Surrogate-model predictions

1. cubic ScB12(110) on top of cubic GaP(110): ML-predicted r2SCAN+rVV10 (remark: this method failed a lab check: work of separation) ideal work of separation 2.47 J/m^2
2. P63/mmc Co(10-11) on Cmcm InVO4(010): ML-predicted r2SCAN+rVV10 (remark: this method failed a lab check: work of separation) ideal work of separation 1.74 J/m^2
3. orthorhombic InS(010) on top of cubic KBr(110): ML-predicted r2SCAN+rVV10 ideal work of separation 0.41 J/m^2
4. Im-3m K(111) on P63/mmc AgCoO2(0001): ML-predicted r2SCAN+rVV10 (remark: this method failed a lab check: work of separation) ideal work of separation 2.19 J/m^2
5. F-43m BAs(111)A on R-3 CrGeTe3(0001): ML-predicted r2SCAN+rVV10 ideal work of separation 0.45 J/m^2
6. hexagonal Pd2Si(0001) on top of cubic BAs(111)B: ML-predicted r2SCAN+rVV10 (remark: this method failed a lab check: work of separation) ideal work of separation 2.4 J/m^2
7. Pm-3m LiTl(110) on Fm-3m Al(110): ML-predicted r2SCAN+rVV10 ideal work of separation 1.33 J/m^2
8. hexagonal La(0001) on top of cubic CsHgF3(100): ML-predicted r2SCAN+rVV10 (remark: this method failed a lab check: work of separation) ideal work of separation 5.25 J/m^2
9. Fe(110) on IrO2(110) (rutile structure): ML-predicted r2SCAN+rVV10 (remark: this method has passed no lab check, and failed one on pairs that react) ideal work of separation 3.66 J/m^2
10. tetragonal Nb5Ge3(110) on top of tetragonal VNi3(001): ML-predicted r2SCAN+rVV10 ideal work of separation 4.65 J/m^2
11. tetragonal Ba2Nb5O9(001) on top of tetragonal SnO2(110): ML-predicted r2SCAN+rVV10 (remark: this method failed a lab check: work of separation) ideal work of separation 1.85 J/m^2
12. TaN(10-10) [P-62m] on top of rhombohedral RbErS2(0001): ML-predicted r2SCAN+rVV10 (remark: this method failed a lab check: work of separation) ideal work of separation 0.44 J/m^2
13. orthorhombic Cr3C2(100) on top of orthorhombic Bi2SiO5(100): ML-predicted r2SCAN+rVV10 (remark: this method failed a lab check: work of separation) ideal work of separation 3.47 J/m^2
14. orthorhombic SrNbO3(100) on top of antifluorite Rh2P(110): ML-predicted r2SCAN+rVV10 ideal work of separation 2.95 J/m^2
15. I-42d SiO2(110) on P4/nmm LiOH(001): ML-predicted r2SCAN+rVV10 ideal work of separation 2.08 J/m^2
16. orthorhombic GeSe(100) on top of cubic KBr(100): ML-predicted r2SCAN+rVV10 ideal work of separation 0.29 J/m^2
17. hexagonal YCu5(10-10) on top of triclinic HfZrO4(101) [baddeleyite (-101)]: ML-predicted r2SCAN+rVV10 (remark: this method failed a lab check: work of separation) ideal work of separation 2.02 J/m^2
18. hexagonal MoN(11-20) on top of trigonal Sb2Te(0001): ML-predicted r2SCAN+rVV10 ideal work of separation 1.36 J/m^2
19. monoclinic Pt5Se4(001) on top of β-ZrMo2O8(001): ML-predicted r2SCAN+rVV10 (remark: this method failed a lab check: work of separation) ideal work of separation 0.42 J/m^2
20. monoclinic Ni5Ge3(110) on top of hexagonal Hf(0001): ML-predicted r2SCAN+rVV10 ideal work of separation 4.2 J/m^2
21. B2 TiRe(111) on top of tetragonal Zr2Ni(110): ML-predicted r2SCAN+rVV10 ideal work of separation 4.67 J/m^2
22. rhombohedral Sb(0001) on top of fcc Ni(111): ML-predicted r2SCAN+rVV10 ideal work of separation 1.86 J/m^2
23. hexagonal Hf2S(0001) on top of hexagonal HfB2(10-11): ML-predicted r2SCAN+rVV10 ideal work of separation 4.34 J/m^2
24. hexagonal ScB2(10-11) on top of tetragonal CsN3(110): ML-predicted r2SCAN+rVV10 (remark: this method failed a lab check: work of separation) ideal work of separation 0.28 J/m^2